Estimates, from a fitted model

Summary
ReAu4B3 (I4/mcm)
ML-estimated a-axis lattice constant: 8.70 Å
CsCdAs [P4/nmm] has an ML-estimated in-plane lattice constant of 4.515 ångströms.